Surrogate-model predictions

4H-SiC, nearest-neighbor pair of a K interstitial and a vacant C site
functional: ML-HSE06
binding energy (positive if they attract) (Fermi level at mid-gap): 0.97 eV